Estimated by a model fitted to DFT

{"formula": "cubic HfRu(100) on an orthorhombic Nb₅B₆(010) substrate", "xc": "ML-predicted r2SCAN+rVV10", "W_sep [J/m^2]": 6.8}
{"formula": "Pm-3m YB6(110) on Fd-3m Bi2Ir2O7(110)", "xc": "ML-predicted r2SCAN+rVV10", "W_sep [J/m^2]": 3.1}
{"formula": "cubic CoSi(110) on a tetragonal InGaSb₂(112) [zincblende (110)] substrate", "xc": "ML-predicted r2SCAN+rVV10", "remark": "this method failed a lab check: work of separation", "W_sep [J/m^2]": 1.5}
{"formula": "cubic Na(110) on a rhombohedral GeTe(112̄0) substrate", "xc": "ML-predicted r2SCAN+rVV10", "remark": "this method failed a lab check: work of separation", "W_sep [J/m^2]": 0.8}
{"formula": "tetragonal Gd₂BiO₂(103) on a hexagonal Hf₅Ge₃(101̄1) substrate", "xc": "ML-predicted r2SCAN+rVV10", "W_sep [J/m^2]": 2.3}
{"formula": "cubic MgPd(100) on a cubic LuPd(110) substrate", "xc": "ML-predicted r2SCAN+rVV10", "W_sep [J/m^2]": 3.2}
{"formula": "I4/mmm In(001) on Cmcm ScSi(010)", "xc": "ML-predicted r2SCAN+rVV10", "W_sep [J/m^2]": 1.5}
{"formula": "monoclinic TaSe₃(001) on a cubic MgO(100) substrate", "xc": "ML-predicted r2SCAN+rVV10", "remark": "this method failed a lab check: work of separation", "W_sep [J/m^2]": 0.4}